# Values estimated by a neural network for materials that may not exist

ML-r2SCAN+U and HSE06 run on Ni5O8 (P21/m, No. 11) finished: static permittivity = 10.9
ML-r2SCAN+rVV10 run on La5AsSe5 (C2/m, No. 12) finished: energy of formation = -2.21 eV/atom
ML-r2SCAN run on L21 Fe2ZrSi, T = 300 K finished: isotopically pure lattice thermal conductivity = 36 W/(m K)
ML-r2SCAN run on Mg2TeSe (R3m) finished: mean lattice thermal conductivity with one isotope of each element at 300 K by the Boltzmann equation in r2SCAN = 13.2 W/(m K)
ML-r2SCAN with HSE06 band edges run on Zr5Si3 on AlGaN2(10-10) (remark: this method failed a lab check) finished: electron barrier = 1.56 eV
ML-r2SCAN run on LaTiZnPd6Rh (I-4m2, No. 119) finished: predicted band gap = 0.00 eV
ML-HSE06+SOC run on interface of InGaAs (In fraction 0.125) with Ge, (001) orientation, at the in-plane lattice constant of In0.625Al0.375As (remark: this method failed a lab check) finished: electron barrier from the first layer into the second = 0.01 eV
ML-HSE06+SOC run on interface of In0.6875Al0.25Ga0.0625As with GaAsSb (Sb fraction 0.4375), (001) orientation, at the in-plane lattice constant of InP (remark: this method failed a lab check) finished: electron barrier from the first layer into the second = 0.24 eV